ML estimates for possibly hypothetical materials (not simulated directly):

## IrPSe4 in C2/m, monoclinic, evaluated at temperature T = 300 K
ML-r2SCAN+rVV10 results
phonon thermal conductivity parallel to c: 14.3 W m⁻¹ K⁻¹

## CaMg3Pt8 in R3m, rhombohedral
ML-r²SCAN results
D(E_F): 0.592 per eV per atom

## Ba3H2La2O5 in Imm2, orthorhombic
ML-r²SCAN results
energy difference between the first and second conduction bands: 0.36 eV

## In2O9Sr3W in P-3m1, trigonal
ML-r2SCAN shifted to the HSE06 gap results
long-wavelength birefringence: 0.0069

## trigonal gallium phosphate (0001)/cubic germanium(110) heterojunction
ML-r2SCAN+rVV10 with HSE06 band edges results
ΔE_c (GaPO4 relative to Ge): 2.00 eV

## O8Ta2W in Pnc2, orthorhombic
ML-HSE results
estimated spin-orbit-corrected direct band-gap energy: 3.91 eV

## HfCu4In in F-43m
ML-r²SCAN results
C44: 73.5 GPa

## GaAs0.4375P0.4375Sb0.125/Si0.3125Ge0.6875 on GaAs(001)
ML-HSE06+SOC results
estimated energy gap of Si0.3125Ge0.6875: 0.90 eV

## Ba2Pd6SiB in R-3m
ML-r²SCAN results
Fermi velocity v_F (rms): 3.50 ×10⁵ m/s

## RbS4SiYb in P21, monoclinic
ML-r2SCAN shifted to the HSE06 gap results
refractive index extrapolated to infinite wavelength: 2.12

## BaFe2H8 in C2/m
ML-HSE results
estimated E_g (direct): 2.51 eV

## Cd3PbCl8 in R-3m
ML-r2SCAN shifted to the HSE06 gap+SOC results
long-wavelength birefringence: 0.064

## Ga4Hf3Li2Mn2Ni7 in P-6m2, hexagonal
ML-r²SCAN results
product of resistivity and electron mean free path along the least favourable axis: 50.2 ×10⁻¹⁶ Ω m²

## Ga6Hf6In16Ni3Rh3 in Amm2, orthorhombic
ML-r²SCAN results
ΔE_f with SOC: -0.36 eV atom⁻¹

## cobalt(0001) on a rock salt-structured strontium oxide (001) substrate
ML-r2SCAN+rVV10 results
remark: this method failed a lab check
work of adhesion (lesser of the work of separation and twice the metal surface energy): 0.98 J/m^2

## Ag6SiZn in P4/mmm, tetragonal
ML-r²SCAN results
real permittivity ε′ at 633 nm: -16.6

## Hg2MgTe4Zn(001) in I-42m, tetragonal, from the bulk band edges
ML-HSE results
electron affinity χ: 4.23 eV

## Re2O3(CO4)2 in R-3m
ML-r2SCAN+rVV10 results
minimum lattice thermal conductivity: 0.669 W m⁻¹ K⁻¹

## AlLaSn2 in P4mm, tetragonal
ML-r²SCAN results
volume: 27.2 Å^3/atom

## interface of In0.1875Al0.1875Ga0.625N with aluminum nitride on AlN(0001)
ML-HSE06+SOC results
estimated energy gap of AlN: 5.50 eV

## Cd3S4Zn in P-43m, cubic
ML-HSE results
electronic polarisability: 26.4 Å³ per formula unit

## TlCd2SbO6 in R3
ML-r2SCAN shifted to the HSE06 gap results
estimated energy difference ΔE (absorption onset minus band gap): 0.646 eV

## spinel Co2MnS4
ML-r²SCAN results
minimum lattice thermal conductivity: 1.12 W m⁻¹ K⁻¹

## O6ScTi2V in P1, triclinic
ML-r2SCAN+U results
transverse sound velocity: 4.26 km/s